Surrogate-model predictions

Q: What does estimated HSE06 give for substitutional Se on the O site as a nearest neighbour of an interstitial Co atom in polar orthorhombic HfO2?
A: The charge-conserving binding energy for Se_O(+1) + Co_i(+2) → Se_O–Co_i(+3) is 0.49 eV.

Task: estimate the ML-estimated HSE06 result for F occupying one As site as a nearest neighbour of one B atom in place of a host Ga atom in ZB GaAs.
Answer: neutral-state association energy 0.47 eV

Q: What does ML-estimated HSE06 give for a complex of F at a N site and a Ga interstitial in wurtzite GaN (space group P63mc)?
A: The pair binding energy (F_N(+2) + Ga_i(+3) → F_N–Ga_i(+5)) is -2.47 eV.